Crystal & Method & Remark & Result \\
\hline
NiAs2 on Si(111) & ML-DFT-r2SCAN & - & interface energy per unit area 0.7 J/m2 \\
glassy niobium bismuth oxide (Bi/(Nb+Bi) = 0.35) & ML-r²SCAN+rVV10 & a learned potential made the glass & E_form -2.5 eV/atom \\